Estimated by a model fitted to DFT

When a film of trigonal Ta2C (0001) on tetragonal TiGa3 (001) is calculated with ML-estimated r2SCAN+rVV10, the interfacial work of separation is 4.62 J/m2. We ran ML-estimated r2SCAN+rVV10 on a film of hexagonal Hf (10-10) on cubic Ca (100) and found that its interfacial work of separation is 1.74 J/m2. When a film of rhombohedral Al2O3 (0001) on rhombohedral Sr3V2O8 (0001) is calculated with ML-estimated r2SCAN+rVV10, the interfacial work of separation is 1.94 J/m2. We ran ML-estimated r2SCAN+rVV10 on a film of cubic BN (100) on rhombohedral MgCN2 (01-12) and found that its interfacial work of separation is 1.68 J/m2. We ran ML-estimated r2SCAN+rVV10 on a film of cubic NdTe (100) on tetragonal Mo3B2 (201) and found that its interfacial work of separation is 2.07 J/m2. We ran ML-estimated r2SCAN+rVV10 on P-3m1 SrZn2As2(10-11) on P63mc GaN(10-10) and found that its interfacial work of separation is 1.12 J/m2. We ran ML-estimated r2SCAN+rVV10 on C2/m HgCdO2(100) on P42/ncm AuBr(001) and found that its interfacial work of separation is 0.3 J/m2. We ran ML-estimated r2SCAN+rVV10 on Fm-3m Co(110) on P63/m Nb3S4(10-10) and found that its interfacial work of separation is 2.13 J/m2. We ran ML-estimated r2SCAN+rVV10 on a film of orthorhombic Sr3Sn2O7 (100) on cubic C (100) and found that its interfacial work of separation is 1.66 J/m2. We ran ML-estimated r2SCAN+rVV10 on a film of rhombohedral NaInS2 (10-14) on cubic PtAs2 (100) and found that its interfacial work of separation is 0.59 J/m2. We ran ML-estimated r2SCAN+rVV10 on a film of orthorhombic SrY2O4 (001) on monoclinic XeF4 (10-2) and found that its interfacial work of separation is 1.44 J/m2. When a film of tetragonal In (001) on tetragonal Zr5Te4 (100) is calculated with ML-estimated r2SCAN+rVV10, the interfacial work of separation is 1.1 J/m2.